ML-r²SCAN+rVV10 gives amorphous Ti66Zr21La13 oxide (remark: a learned potential made the glass) a Young's modulus of 120 GPa.